Hi all, just a reminder that the ML-estimated band gap of Cs2.7Rb0.3Sb2I9 is 2.2 electron volts. Hi all, just a reminder that the ML-estimated indentation hardness of Al3NbO7 is 13.0 gigapascals. Hi all, just a reminder that the ML-estimated band gap of Cs4Si3Se14 is 2.1 electron volts. Hi all, just a reminder that the ML-estimated Debye temperature of CaAs12Os4 (space group Im-3) is 350 K.